Machine-learning estimates for possibly hypothetical materials.

[ML-r2SCAN] Tl2SnO3 [Pnma, no. 62]: average LTC at 300 K excluding isotope scattering, from r2SCAN Boltzmann transport calculations = 1.52 W/m·K
[ML-r2SCAN] Rb12Ni3Ge7O23 [C2/m, no. 12]: average LTC at 300 K excluding isotope scattering, from r2SCAN Boltzmann transport calculations = 0.71 W/m·K
[ML-r2SCAN] SrGeTeO6 [C2, no. 5], at 300 K: isotopically pure lattice thermal conductivity = 8.5 W/m·K
[ML-r2SCAN] Lu2W4O15 [C222, no. 21]: average LTC at 300 K excluding isotope scattering, from r2SCAN Boltzmann transport calculations = 1.45 W/m·K
[ML-r2SCAN] CaYB3AsPO7 [Pmmn], at 300 K: isotopically pure lattice thermal conductivity = 4.3 W/m·K
[ML-r2SCAN+rVV10] Na2Ca2BiSb [P-1, no. 2], at 300 K: isotopically pure lattice thermal conductivity = 1.07 W/m·K
[ML-r2SCAN+U] La2Mg2S5 [C2/c], at 300 K: isotopically pure lattice thermal conductivity = 1.53 W/m·K
[ML-r2SCAN+rVV10] CsScSn3Se12S4 [P21/m], at 300 K: isotopically pure lattice thermal conductivity = 0.73 W/m·K
[ML-r2SCAN+rVV10] Ca2TaCu5Te4Se3 [P212121], at 300 K: isotopically pure lattice thermal conductivity = 0.52 W/m·K
[ML-r2SCAN] C12H20OS4 [P-1, no. 2]: average LTC at 300 K excluding isotope scattering, from r2SCAN Boltzmann transport calculations = 1.28 W/m·K
[ML-r2SCAN] Pr2TiO5 [Pnma, no. 62], temperature: 300: average LTC at 300 K excluding isotope scattering, from r2SCAN Boltzmann transport calculations = 4.8 W/m·K
[ML-r2SCAN] YIn3Te6 [I41/amd, no. 141], temperature: 300: average LTC at 300 K excluding isotope scattering, from r2SCAN Boltzmann transport calculations = 0.72 W/m·K
[ML-r2SCAN+rVV10] Mg4SbP3 [Pc, no. 7], temperature: 300: average LTC at 300 K excluding isotope scattering, from r2SCAN Boltzmann transport calculations = 2.02 W/m·K
[ML-r2SCAN+rVV10] CuIn5S8 [C2, no. 5], temperature: 300: average LTC at 300 K excluding isotope scattering, from r2SCAN Boltzmann transport calculations = 4.5 W/m·K
[ML-r2SCAN] AgGa5O8 [F-43m, no. 216], at 300 K: isotopically pure lattice thermal conductivity = 2.66 W/m·K
[ML-r2SCAN] Ba2SiO4 (dibarium silicate) [P42/mnm, no. 136], at 300 K: isotopically pure lattice thermal conductivity = 1.54 W/m·K